Estimates, from a fitted model

# ML-estimated Debye temperature θ_D [kelvins]; ML-estimated Hill shear modulus [GPa]
NaCdPC2O6 = 352 22
CeCd22 = 194 23
RbNaZrTe3 = 147 11
KMg13 = 378 19
Al6Fe5Te2Se12 = 225 20
Zr2Ni0.43Mn0.57 = 247 28
Sc2Ti8Ni [P4/mmm, No. 123] = 304 30
NdFe0.97Co0.03Si2 = 422 68
NdAlAs = 307 43
AgGa3Ni2 [P6/mmm, No. 191] = 337 54
PdAs3 = 283 45
Rb3GeBi6Br25 = 115 6.3
Mo4As3 = 398 90
Ag3Ru7 = 378 90
Tb3Fe2S7 = 285 34
MnAg2SnS4 [I-42m, No. 121] = 211 16
ScPt2Si [Fm-3m, No. 225] = 264 56
YRh4C4 [P42/nmc] = 422 76
Dy2SiNi2 = 281 41
Be17Pr2 = 778 100
Sc5Ge2.3Ta0.7 = 383 63
Ga4LaPtSi2 = 316 47
SrPt4Si12 = 300 32
Sr0.65Nd1.35CrWO6 = 439 90
Zn4Co2Ge2CO12 = 423 41
LuAg2 = 232 37
LuPtCu4 = 272 52
YbMgSi = 315 41
Ni0.875Fe0.375Ge = 363 63
Sm2AlGe2 = 313 50
SrRh3.4Ni0.6Sb12 = 246 43
LaNiAl3 = 391 51